Rough figures, taken from calculations and perturbed at random.

If you need the work of separation with slabs frozen at the interface geometry for a La$_3$Cd electrode on amorphous HfO$_2$ (remark: a learned potential made the glass), approximate r2SCAN gives about 2.90 J/m2.
As for a NiTi electrode on amorphous HfO$_2$ (remark: a learned potential made the glass), the work of separation with slabs frozen at the interface geometry with approximate r2SCAN comes out at 2.87 J/m2.
Method: approximate r2SCAN; property: work of separation with slabs frozen at the interface geometry; structure: a crystalline HfZrC$_2$ electrode on amorphous HfO$_2$, interfacial oxygen 2 nm⁻² (remark: a learned potential made the glass); value: 2.98 J/m2.
Applied to Al (111)/1L arsenene, approximate r2SCAN+rVV10 gives the unrelaxed interfacial cleavage energy as about 0.15 J/m2.
Estimated unrelaxed interfacial cleavage energy for monolayer α-In2Se3 (tetrahedral In down) on Cd(0001) (approximate r2SCAN+rVV10): 0.2 J/m2.
Using approximate r2SCAN, we find that the work of separation with slabs frozen at the interface geometry for a crystalline AlTa electrode on amorphous HfO$_2$, interfacial oxygen 2 nm⁻² (remark: a learned potential made the glass) is 2.66 J/m2.
At the approximate r2SCAN level, the work of separation with slabs frozen at the interface geometry for a crystalline IrNb electrode on amorphous HfO$_2$, interfacial oxygen 7 nm⁻² (remark: a learned potential made the glass) is about 3.3 J/m2.
Within the approximate r2SCAN approximation, the work of separation with slabs frozen at the interface geometry for a Re$_3$Mn electrode on amorphous ZrO$_2$ (remark: a learned potential made the glass) takes the value 3.1 J/m2.
What does approximate r2SCAN+rVV10 give for the unrelaxed interfacial cleavage energy of Cu (111)/1L ZrSe$_3$ (remark: the sheet didn't stay whole)? 1.18 J/m2.
The work of separation with slabs frozen at the interface geometry obtained with approximate r2SCAN for a Pt$_3$Mo electrode on amorphous HfO$_2$ (remark: a learned potential made the glass) is about 1.89 J/m2.
